A fitted model's guesses for possibly hypothetical materials:

According to ML-r²SCAN, RaTaF₇ in P2₁/m has a predicted band gap of 6.4 eV.

At the ML-HSE06 + SOC level, the Si₁₋ₓGeₓ (x = 0.90625)/In₀.₅Al₀.₁₈₇₅Ga₀.₃₁₂₅As heterojunction, (001) orientation, at the in-plane lattice constant of InP (remark: this method failed a lab check) shows an electron barrier from the first layer into the second of 0.0 eV.